Machine-learning estimates, not calculations

{"compound": "SiC", "space_group": "P63mc", "system": "vacancy-mediated rhenium diffusion, 4H, on C's site, paired with a vacancy of C, charge -1", "method": "ML-predicted r2SCAN", "migration barrier [eV]": 4.11}